# Learned estimates of DFT results for real and hypothetical materials (not first-principles results)

## PuB2O6 (space group C2/c)
ML-r2SCAN+rVV10 results
estimated band gap: 1.40 eV

## LiNi$_2$Ir$_9$Se$_2$ (space group No. 123)
ML-r2SCAN results
estimated band gap: 0.00 eV

## BaIn$_5$ (space group No. 191)
ML-r2SCAN+rVV10 results
formation energy: -0.34 eV per atom

## Pb(110)–monolayer BiOCl interface
ML-r2SCAN+rVV10 results
unrelaxed work of separation: 0.28 J/m²

## KLaTiS$_4$ (space group No. 11)
ML-r2SCAN+rVV10 results
hole mass: 1.19 m_e

## NbSb$_2$(20-1) (C2/m) with an IrO$_2$(101) (P4$_2$/mnm) overlayer
ML-r2SCAN+rVV10 results
remark: this method failed a lab check
work of separation: 1.81 J/m²

## non-crystalline antimony-tellurium (14 at.% Sb and 86 at.% Te)
an ML model of a learned potential results
density: 6.05 g/cm³

## fcc platinum, dilute Ge impurity
ML-r2SCAN results
heat of solution from its element: -0.72 eV

## VTc(110) (Pm-3m)/Na$_2$Se(110) (Fm-3m) interface
ML-r2SCAN+rVV10 with HSE06 band edges results
remark: this method failed a lab check
electron barrier: 0.01 eV

## RbAl$_2$V$_2$AgS$_{10}$ (space group No. 5)
ML-HSE06 results
electronic permittivity: 5.31

## S₄SrTe (space group Pbcn), neutral V_S defect, S-rich
ML-r2SCAN results
formation energy: 0.28 eV

## non-crystalline Si$_{19.6}$Ca$_{15.5}$Al$_{10.5}$O$_{22.3}$N$_{32.1}$
ML-r2SCAN+rVV10 results
remark: a learned potential made the glass
density: 2.95 g/cm³

## Cs2Li10MgBe3N16 (space group Pmmn)
ML-r2SCAN results
estimated band gap: 0.09 eV

## non-crystalline yttrium-gallium-germanium-selenium-sulfur (12 at.% Y, 6 at.% Ga, 29 at.% Ge, 38 at.% Se and 15 at.% S)
ML-r2SCAN+D3 results
remark: a learned potential made the glass
formation energy: -0.55 eV/atom

## LiInO$_9$ (space group No. 12)
ML-r2SCAN results
shear modulus: 10.0 GPa

## Ag$_{12}$Au$_4$Te$_7$Se (space group No. 146), 300 K
ML-r2SCAN+rVV10 results
isotopically pure lattice thermal conductivity: 0.264 W/(m K)

## Ti$_3$Cu$_2$Ni$_6$BrN$_3$ (space group No. 156)
ML-r2SCAN results
plasma frequency: 2.49 eV

## YCoMnO$_5$ (space group No. 47)
ML-r2SCAN results
mean electron effective mass: 1.21 electron masses

## Li$_3$Rb$_2$Al$_5$S$_{10}$ (space group No. 4)
ML-r2SCAN, without spin-orbit coupling, over all directions results
mean electron effective mass: 0.40 electron masses

## HgSb$_2$ (space group No. 96)
ML-r2SCAN+rVV10 results
formation energy: 0.06 eV per atom

## Ca$_4$SnGe$_3$Te$_8$ (space group No. 141)
ML-r2SCAN results
formation energy: -0.96 eV per atom

## Al$_3$Tl deposited on SiO$_2$
ML-r2SCAN results
remark: a learned potential made the glass
unrelaxed work of separation: 0.35 J/m²

## non-crystalline Al$_{30.5}$Sr$_{11.9}$O$_{57.6}$
ML-r2SCAN results
remark: a learned potential made the glass
formation energy: -3.18 eV/atom

## amorphous In73Ga15Si12 oxide
ML-r2SCAN results
remark: a learned potential made the glass
static dielectric constant: 14.0

## Ni$_5$Zn$_3$B$_2$(100) (space group No. 127)
ML-r2SCAN results
work function: 4.53 eV

## PuCu$_2$Br$_4$Cl$_4$ (space group No. 111)
ML-r2SCAN+U results
estimated band gap: 0.66 eV

## PrH$_2$(111) (Fm-3m) with a Ni(100) (Fm-3m) overlayer
ML-r2SCAN+rVV10 results
remark: this method failed a lab check
work of separation: 2.78 J/m²

## non-crystalline antimony-tellurium-sulfur (13 at.% Sb, 29 at.% Te and 58 at.% S)
ML-r2SCAN with HSE06's shift results
remark: a learned potential made the glass; this method failed a lab check
estimated Tauc gap: 0.96 eV

## Nb2N3 (space group Pnma), N migration by the interstitial mechanism, path: the easiest
ML-r2SCAN on a learned potential's paths results
migration barrier: 1.06 eV

## Ca$_2$LaNbO$_6$ (space group No. 7), W on the Nb site
ML-HSE06 results
remark: further charges may be stable
transition level above valence band (0/-1): 4.47 eV

## BaTiO$_3$(100) (P4mm)/MgS(100) (Fm-3m) junction, lattice match 2
ML-r2SCAN+rVV10 with HSE06 band edges results
valence offset (film less substrate): -1.78 eV

## NiGeO$_3$ (space group No. 33)
ML-r2SCAN+U+rVV10 results
mean electron effective mass: 0.35 electron masses